La<sub>2</sub>Pd<sub>2</sub>O<sub>5</sub> (100)/Ba<sub>3</sub>P<sub>14</sub> (10-1) heterojunction by ML-r²SCAN+rVV10 with HSE06 band edges → conduction band offset (film relative to the substrate) -0.2 eV
Cd1 Ni1 Zr1 [Cmcm] by ML-r²SCAN → solar absorptance of an opaque sample 42 %
Ge5 Nb4 Ni5 [I-4] by ML-r²SCAN shifted to the HSE06 gap → n<sub>c</sub>(589 nm) 5.3
RbCd4P3 [I-4c2], at 300 K by ML-r²SCAN+rVV10 → C<sub>V</sub>/V 1.6 MJ/(m³ K)
C4 Co3 Ru1 Y4 [Fmmm] by ML-r²SCAN → magnetic energy difference ΔE = E<sub>other</sub> − E<sub>FM</sub> (lowest-energy other order) -29 meV per magnetic atom
amorphous Se75Al25 oxide by ML-r²SCAN+rVV10 (remark: a learned potential made the glass) → average cation CN 4.2
Ba1 Be2 O7 Ti2 [Pmn2<sub>1</sub>] by ML-r²SCAN+rVV10 → E-modulus 187 GPa
AgInTe<sub>2</sub> (110)/SrTiO<sub>3</sub> (110) heterojunction by ML-r²SCAN+rVV10 with HSE06 band edges → conduction band offset (film relative to the substrate) -0.1 eV
HfCu5 [Cmmm] by ML-r²SCAN → lowest principal unscreened plasma frequency 4.2 eV
Al2 Ir1 Pd2 [Cmmm] by ML-r²SCAN → magnitude of the spin polarisation P at the Fermi energy 3 %
Cr1 F4 Na1 [P2<sub>1</sub>/c] by ML-r²SCAN+U → vibrational free energy at 1000 K -265 meV/atom
Fe2 La9 Pt3 Rh6 Zn12 [C2/c] by ML-r²SCAN → density of states at the Fermi level with spin-orbit coupling 0.55 per eV per atom